Predictions of a model fitted to DFT

the 1L-MoSi2N4/HfN (100) interface was studied in ML-r2SCAN+rVV10 with HSE06 band edges (remark: this method failed a lab check), where its electron barrier equals -0.15 eV.
Within ML-r2SCAN+rVV10, A15 Cr3Si (100) deposited on antifluorite Ir2P (100) (remark: this method failed a lab check) is found to have a work of separation of 5.73 J/m².
Br3F5 (space group P212121, #19) was studied in ML-r2SCAN+rVV10, where its electron effective mass equals 3.5 electron masses.
Within ML-r2SCAN meta-GGA, B4Pt6RbY3 (space group Fmm2, #42) is found to have a phonon-limited resistivity at 300 K of 60 μΩ cm.